Neural-network predictions

Crystal & Symmetry & Case & Functional & Remark & Result \\
\hline
C2/m CuAl(001) on F-43m ZnS(110) & - & - & ML-r2SCAN+rVV10 with HSE06 band edges & this method failed a lab check & Schottky barrier Φ_n 1.43 eV \\
AgSnO(VO4) & C2/c & (110) surface & ML-r2SCAN & - & E_surf 0.69 J/m^2 \\
a-La2O3-SiO2-Al2O3-ZrO2 (21.7 mol% La2O3, 18.2 mol% Al2O3 and 16.8 mol% ZrO2, balance SiO2) & - & - & ML-r2SCAN+rVV10 & a learned potential made the glass & E_form -3.40 eV/atom \\
SnO monolayer supported on Au(111) & - & - & ML-r2SCAN+rVV10 & - & unrelaxed work of adhesion 1.12 J/m^2 \\